Estimates for ideal, clean interfaces

CuAl$_{2}$(110) (I4/mcm) deposited on NiMnSb(100) (F$\bar{4}$3m) | ML-predicted r2SCAN+rVV10 | W$_{sep}$ 3 J m-2